Machine-learning estimates, not calculations

[ML-predicted r²SCAN+rVV10] Mo5Si3(110) [I4/mcm] covered by Sr(10-11) [P63/mmc]: work of separation per unit area = 2.1 J m-2
[ML-predicted r²SCAN+rVV10] Ag(111)/TiAl-terminated Ti3AlC(111) (remark: this method has passed no lab check, and failed one on pairs that react): interface separation energy = 2.8 J m-2
[ML-predicted r²SCAN+rVV10] SrZrN2(10-14) [R-3m] covered by ZnO(10-10) [P63mc]: work of separation per unit area = 1.4 J m-2
[ML-predicted r²SCAN+rVV10] Pm-3m YAg(111) on Cmcm YSi(010): work of separation per unit area = 2 J m-2
[ML-predicted r²SCAN+rVV10] GdGaO3(100) [Pnma] covered by CdP2(100) [Pna21]: work of separation per unit area = 0.9 J m-2
[ML-predicted r²SCAN+rVV10] Hf(0001) [P63/mmc] covered by YSb(100) [Fm-3m]: work of separation per unit area = 2.2 J m-2
[ML-predicted r²SCAN+rVV10] Pt(001)/Sr-terminated SrZrO3(010) (remark: this method failed a lab check: a work of adhesion's change between two substrates): interface separation energy = 1.5 J m-2
[ML-predicted r²SCAN+rVV10] Ru(0001) [P63/mmc] covered by LaSb(100) [Fm-3m]: work of separation per unit area = 2.5 J m-2